These calculated values have been blurred a little, so none is exact

[approximate HSE06] h-BN, Si–Mg defect pair (Si_B–Mg_B): transition level ε(2+/+) measured from the VBM = -0.02 eV
[approximate HSE06] monoclinic HfO2 [P21/c], Ti–Al defect pair (Ti_Hf–Al_Hf): association energy (Al_Hf′ + Ti_Hf′ ⇌ (Al_Hf–Ti_Hf)′′, energy released on pairing) = -0.08 eV
[approximate HSE06] diamond cubic Si [Fd-3m], Al on Si's site next to S on Si's site: association energy (Al_Si′ + S_Si•• ⇌ (Al_Si–S_Si)•, energy released on pairing) = 1.5 eV
[approximate HSE06] 4H-SiC [P63mc], vacancy–vacancy defect pair (V_Si–V_Si) (remark: v_Si–v_Si(-3) can rearrange into a lower defect; the host may rearrange around v_Si–v_Si(-3); v_Si can rearrange into a lower defect): association energy (V_Si′′ + V_Si′ ⇌ (V_Si–V_Si)′′′, energy released on pairing) = -1.17 eV